Throughout this document, values are a machine-learned model's estimates of what the named functional would produce, not calculations or measurements. Some random noise has been added.

As for Al on Cu's site next to N on O's site in Cu2O (Pn-3m), the pair binding energy (positive if bound) for neutral pair from neutral constituents with ML-estimated HSE06 comes out at 1.2 eV.
The ML-estimated HSE06 number for the complex binding energy for neutral defects (positive if bound) of a gallium substitutional paired with a strontium substitutional in diamond-cubic Ge (Fd3̄m, cubic) is 0.39 eV.
Using ML-estimated r2SCAN, we find that the work of separation for Y(0001)/Ta-terminated Ta$_2$B(001) with 3.7e14 sulfur atoms per square centimetre between film and substrate (remark: not checked against measurements) is 2.5 J m⁻².
The ML-estimated HSE06 complex binding energy (neutral pair from neutral constituents, positive means attraction) for the Ba-Nb pair (Ba_Ge–Nb_i) in zinc-blende SiGe (ordered mixed crystal) is 2.37 eV.
If you need the attachment energy (one extra neutral interstitial joining a neutral cluster, positive if bound) for an extra ruthenium atom between lattice sites bound to a monovacancy with two Be substituted in its first shell in diamond cubic elemental silicon (Fd3̄m), ML-estimated HSE06 gives 2.5 eV.
ML-estimated r2SCAN predicts the interface segregation energy (referenced to the dopant inside the semiconductor, negative if the best interface site attracts it) for silver at an interstitial site at the Si(111) face beneath a layer of Ru (remark: an idealized interface) to be -2.33 eV.
For the pairing energy (neutral defects, positive if bound) of a sodium–sulfur defect pair (Na_i–S_Ge) in zincblende Si0.5Ge0.5 (F-43m, ordered alloy), ML-estimated HSE06 yields 0.8 eV.
For Zr_i–Cr_Zn in zinc-blende ZnTe, the complex binding energy (neutral pair from neutral constituents, positive = bound) expected from ML-estimated HSE06 is 1.5 eV.
The relaxed adhesion energy (work per area to split the interface, minimized over which surface keeps the impurity) for Ir(111) bonded to OsB$_2$(110) with chromium at 10.4 atoms per nm² in between (remark: this method has passed no lab check, and failed one on pairs that react), according to ML-estimated r2SCAN+rVV10, is about 4.81 J m⁻².
